Estimated by a model fitted to DFT

Calculations on HoHg(110) covered by ZrW2(111) with surrogate r2SCAN+rVV10 yield a work of separation of 3.39 J/m².
With surrogate r2SCAN+rVV10, we obtain for Fm-3m CdF2(110) on Pmc21 InGaN2(100) [wurtzite (11-20)] a work of separation of 1.48 J/m².
With surrogate r2SCAN+rVV10, we obtain for Bi2Ru2O7(111) covered by PtTe2(0001) a work of separation of 0.67 J/m².
Calculations on P-6m2 MoC(10-10) on P63/mmc Be(0001) with surrogate r2SCAN+rVV10 yield a work of separation of 4.52 J/m².
With surrogate r2SCAN+rVV10, we obtain for LiF(100) covered by K2HgO2(001) a work of separation of 0.26 J/m².
With surrogate r2SCAN+rVV10, we obtain for ZrS2(0001) covered by YAg(110) (remark: this method failed a lab check: work of separation) a work of separation of 1.76 J/m².
Calculations on MgMoN2(10-10) covered by LaPd3(111) with surrogate r2SCAN+rVV10 (remark: this method failed a lab check: work of separation) yield a work of separation of 1.87 J/m².
With surrogate r2SCAN+rVV10, we obtain for P4/nmm Ta2Se(001) on R-3c Ba3W2O9(11-20) (remark: this method failed a lab check: work of separation) a work of separation of 0.34 J/m².
Calculations on PbS(100) covered by BaHI(001) with surrogate r2SCAN+rVV10 yield a work of separation of 0.2 J/m².
With surrogate r2SCAN+rVV10, we obtain for Ag(001) in contact with Li3PO4(110) (remark: this method failed a lab check: a work of adhesion's change between two substrates) a work of separation of 0.45 J/m².
With surrogate r2SCAN+rVV10, we obtain for R-3m KErTe2(10-14) on Fd-3m Si(110) a work of separation of 0.81 J/m².
With surrogate r2SCAN+rVV10, we obtain for Cmcm ScSi(111) on C2/m CuAl(11-2) a work of separation of 2.46 J/m².
Calculations on Ta(110) in contact with Ca-terminated CaZrO3(010) with surrogate r2SCAN+rVV10 (remark: this method failed a lab check: a work of adhesion's change between two substrates) yield a work of separation of 1.68 J/m².
Calculations on CaCd2As2(10-11) covered by Ta2Ni(110) with surrogate r2SCAN+rVV10 (remark: this method failed a lab check: work of separation) yield a work of separation of 2.53 J/m².
Calculations on Cmcm TiSi2(021) on P63/mcm Ti5Si3(10-10) with surrogate r2SCAN+rVV10 yield a work of separation of 3.67 J/m².
Calculations on P41212 TeO2(101) on I4/mmm Na4OI2(001) with surrogate r2SCAN+rVV10 yield a work of separation of 0.45 J/m².
With surrogate r2SCAN+rVV10, we obtain for SrCaSi(101) covered by LaCuOSe(101) a work of separation of 1.09 J/m².
With surrogate r2SCAN+rVV10, we obtain for Ag(100) covered by MoGe2(101) a work of separation of 2.16 J/m².
With surrogate r2SCAN+rVV10, we obtain for P-4m2 AlInP2(112) [zincblende (110)] on I-42d CdSnP2(110) a work of separation of 1.74 J/m².
With surrogate r2SCAN+rVV10, we obtain for I4/mmm SrGa4(101) on I-4 Zr3Te(101) a work of separation of 2.53 J/m².
With surrogate r2SCAN+rVV10, we obtain for K2PtS2(011) covered by MgBe2N2(0001) a work of separation of 0.4 J/m².
Calculations on Ta5N6(0001) covered by AlB2(0001) with surrogate r2SCAN+rVV10 yield a work of separation of 3.46 J/m².
Calculations on PtIn2(111) covered by V3Ge(111) with surrogate r2SCAN+rVV10 yield a work of separation of 2.69 J/m².
With surrogate r2SCAN+rVV10, we obtain for MoGe2(001) covered by YZn(111) a work of separation of 2.98 J/m².